Machine-learning estimates, not calculations

compound & symmetry & system & method & remark & charge-state transition level (-2/-4) under the CBM [eV] \\
\hline
o-hafnium oxide & No. 29 & Li atom occupying a Hf lattice site neighboring a H interstitial (Li$_{\mathrm{Hf}}$–H$_{\mathrm{i}}$) & estimated HSE06 hybrid DFT & shallow levels aren't counted & 1.27 \\